Machine-learning estimates, not calculations

surrogate HSE06 gives vacancy-mediated oxygen diffusion in SiC in F-43m (3C, on Si's site, paired with a vacancy of Si, charge +2) a migration barrier of 7.86 eV. estimated r2SCAN gives W_int, q = +1 in C in Fd-3m (diamond-cubic) a migration enthalpy of 2.8 eV. ML-predicted HSE06 gives Mo interstitial, q = +4 in Sc2O3 in Ia-3 (bixbyite) a long-range migration barrier of 2.3 eV. ML-predicted r2SCAN predicts that interstitial B with charge +1 in MgO (rock-salt) has a kinetic barrier to long-range diffusion of 1.92 eV. ML-HSE06 gives interstitial B diffusion in GeO2 in P3121 (α-quartz, charge -1) an energy barrier for diffusion (excluding formation) of 2.12 eV. ML-HSE06 gives the Mo interstitial in the +3 charge state in ZrO2 (monoclinic) a diffusion barrier of 2.43 eV. ML-predicted r2SCAN gives diffusing Pd interstitials [0] in YOF in R-3m (rhombohedral) a migration enthalpy of 1.32 eV. ML-predicted r2SCAN gives Fe on interstitial sites carrying total charge 0 in In2O3 in Ia-3 (bixbyite) an activation energy for migration of 0.82 eV.